At the ML-DFT-HSE06 level, Gd2Pd2O7 (space group I4/mcm, no. 140) shows an estimated E_gap of 1.9 eV.
According to ML-DFT-r2SCAN, TiOsGe (space group Ima2) has a plasma frequency of 1.5 eV.
According to ML-DFT-r2SCAN, NaPSe3 (space group P2_1/c, no. 14) has a bulk modulus of 15 GPa.
At the ML-r2SCAN+rVV10 level, AgTlI4 (space group R3, no. 146) shows an estimated E_gap of 1.0 eV.
At the ML-DFT-r2SCAN level, CaY2Cu (space group I4/mmm, no. 139) shows an estimated E_gap of 0.0 eV.
At the ML model of the study of adsorption in HSE06 (starting from r2SCAN+rVV10's structures) level, the (001) facet of GdO(NO3) (gadolinium oxynitrate) (space group Cmme, no. 67) shows a H adsorption energy (HSE06) of 0.1 eV.
According to ML-DFT-r2SCAN, Sc14CdPb (space group P-3m1, no. 164) has a shear modulus of 34 GPa.
At the ML-DFT-r2SCAN level, MgAgIn14 (space group P4/mmm, no. 123) shows a plasma frequency of 7.7 eV.
At the ML-DFT-r2SCAN level, ScRh2Pt (space group Amm2, no. 38) shows a plasma frequency of 4.9 eV.
At the ML-DFT-r2SCAN level, La3RhO6 (space group R-3, no. 148) (remark: without LO-TO splitting) shows a highest phonon wavenumber at q = 0 (without LO–TO splitting) of 575 1/cm.
At the ML model of a learned potential level, amorphous 83SiO2·14.6Sc2O3·2.3Y2O3 shows a ρ of 2.6 g/cm³.
At the ML-DFT-r2SCAN level, an Y2ScZrO5N(11-20) slab (space group P31m, no. 157) (from the bulk band edges) shows an E_vac − E_VBM of 4.5 eV.